| formula | symmetry | system | method | lattice thermal diffusivity [mm²/s] |
|---|---|---|---|---|
| MgBeSiSnP₄ | P1̄, triclinic | at 300 K | ML-r2SCAN meta-GGA | 12.0 |
| B₄Sb₃As | P4̄3m, cubic | at 300 K | ML-r²SCAN+rVV10 | 75 |
| Gd3MoO7 | P212121 | at 300 K | ML-r²SCAN+U | 0.76 |
| CuSb₃S₆F₆ | P2₁/m, monoclinic | at 300 K | ML-r²SCAN+U | 0.47 |
| MoCu₄Ca₂O₁₀ | Cmc2₁, orthorhombic | at 300 K | ML-r2SCAN meta-GGA | 0.84 |
| WCr₂SiO₆ | P1, triclinic | at 300 K | ML-r²SCAN+U | 2.75 |
| CuAl4Sb3Te2 | I-4m2 | at 300 K | ML-r2SCAN meta-GGA | 10.9 |
| Hg₄MgSe₅ | I4̄, tetragonal | at 300 K | ML-r²SCAN+rVV10 | 0.297 |
| Co₂Zn₄Ti₆Ba₃O₂₁ | C2, monoclinic | at 300 K | ML-r²SCAN+U | 1.15 |
| Sc₃Pr₃As₄O₁₈ | P4/m, tetragonal | at 300 K | ML-r2SCAN meta-GGA | 1.33 |
| Sc2TeS2 | R3m | at 300 K | ML-r²SCAN+rVV10 | 3.74 |
| Cs₃AsTe₃ | R3m, rhombohedral | at 300 K | ML-r2SCAN meta-GGA | 0.301 |